| crystal | theory | remark | n-type Schottky barrier height [eV] |
|---|---|---|---|
| C2/m NbSb2(001) on P4mm PbTiO3(100) | ML-r2SCAN+rVV10 with HSE06 band edges | this method failed a lab check | 0.33 |
| R-3m PtCoO2(01-12) on P3121 AlPO4(0001) | ML-r2SCAN+rVV10 with HSE06 band edges | this method failed a lab check | 3.98 |
| Pm-3m TbHg(110) on R-3c Ga2O3(0001) | ML-r2SCAN+rVV10 with HSE06 band edges | this method failed a lab check; 4f levels left out | 0.32 |
| tetragonal MoO2(100)/rhombohedral NiTiO3(0001) interface | ML-r2SCAN+rVV10 with HSE06 band edges | this method failed a lab check | 3.11 |
| tetragonal IrO2(100)/cubic SrN2O6(110) interface | ML-r2SCAN+rVV10 with HSE06 band edges | this method failed a lab check | 1.82 |
| I4/mcm Ta5Si3(110) on Imma Zn2SnO4(100) [spinel (110)] | ML-r2SCAN+rVV10 with HSE06 band edges | this method failed a lab check | -0.11 |
| tetragonal In(001)/orthorhombic ZnGeN2(010) interface | ML-r2SCAN+rVV10 with HSE06 band edges | this method failed a lab check | 1.16 |
| Pnma Co2Si(100) on P4/nmm TmOI(001), fit 2 | ML-r2SCAN+rVV10 with HSE06 band edges | this method failed a lab check; 4f levels left out | 0.93 |
| P63/mmc Mo2GaC(0001) on P4mm PbTiO3(100) | ML-r2SCAN+rVV10 with HSE06 band edges | this method failed a lab check | 0.34 |
| orthorhombic SrRuO3(100)/trigonal BaMg2Sb2(10-11) interface | ML-r2SCAN+rVV10 with HSE06 band edges | this method failed a lab check | 1.01 |
| orthorhombic CuSe2(010)/tetragonal NbO2(101) interface | ML-r2SCAN+rVV10 with HSE06 band edges | this method failed a lab check | 0.54 |
| orthorhombic Ru2Si(010)/cubic GaAs(110) interface | ML-r2SCAN+rVV10 with HSE06 band edges | this method failed a lab check | 0.50 |
| cubic YMg(110)/cubic MgO(100) interface | ML-r2SCAN+rVV10 with HSE06 band edges | this method failed a lab check | 2.05 |
| cubic PtIn2(111)/tetragonal Cu2CdSnTe4(101) interface | ML-r2SCAN+rVV10 with HSE06 band edges | this method failed a lab check | 0.22 |
| cubic Na(100)/orthorhombic ZnAs(001) interface | ML-r2SCAN+rVV10 with HSE06 band edges | this method failed a lab check | 0.51 |
| Fd-3m TiW(110) [bcc (110)] on Fm-3m PbSe(111) | ML-r2SCAN+rVV10 with HSE06 band edges | this method failed a lab check | -0.44 |
| P-3m1 HfTe2(0001) on P-31m BaSb2O6(10-11) | ML-r2SCAN+rVV10 with HSE06 band edges | this method failed a lab check | 1.50 |
| orthorhombic PdSi(011)/tetragonal CuAlSe2(110) interface | ML-r2SCAN+rVV10 with HSE06 band edges | this method failed a lab check | 1.17 |
| Im-3m Ta(110) on Pa-3 MgSe2(100) | ML-r2SCAN+rVV10 with HSE06 band edges | this method failed a lab check | 1.46 |
| I41md TaP(001) on Fm-3m RbCl(100) | ML-r2SCAN+rVV10 with HSE06 band edges | this method failed a lab check | 0.62 |
| Pm-3m FeCo(110) on Fm-3m Na2O(111) | ML-r2SCAN+rVV10 with HSE06 band edges | this method failed a lab check | 2.67 |
| cubic LaB6(111)/trigonal CaMg2As2(0001) interface | ML-r2SCAN+rVV10 with HSE06 band edges | this method failed a lab check | 1.09 |
| cubic ThN(100)/rhombohedral CuFeO2(01-12) interface | ML-r2SCAN+rVV10 with HSE06 band edges | this method failed a lab check | 0.81 |
| tetragonal Ba2Nb5O9(001)/tetragonal Ba2OTe(001) interface | ML-r2SCAN+rVV10 with HSE06 band edges | this method failed a lab check | 0.75 |